Al3 S2 Sb3 Te2 Zn2 (C2, #5) was studied in ML-r²SCAN+rVV10, where its hole mass equals 0.5 m_e.
GaAs/GaP on InP(001) was studied in ML-HSE06 + SOC (remark: this method failed a lab check), where its electron barrier from the first layer into the second equals 0.1 eV.
InGaSb2(100) (P-4m2) [zincblende (110)]/Ag2SO4(011) (Fddd), coincidence cell 2 was studied in ML-r²SCAN+rVV10 (remark: this method failed a lab check), where its work of separation equals 0.9 J/m².
Within ML-DFT (r2SCAN), amorphous Zr0.64P0.17B0.16Sc0.03 alloy (remark: a learned potential made the glass) is found to have a density of 5.9 g/cm³.